Surrogate-model predictions

4H-SiC (P63mc), Ge on Si's site next to vanadium (V, which isn't a vacancy) on C's site
functional: ML-estimated DFT-HSE06
pairing energy for Fermi level at the valence band maximum (energy released on pairing): 0.21 eV

α-quartz SiO2, complex of Sb replacing a Si atom and a F_i interstitial
functional: estimated HSE06
binding energy (positive if they attract) (Sb_Si(+1) + F_i(0) → Sb_Si–F_i(+1)): 0.37 eV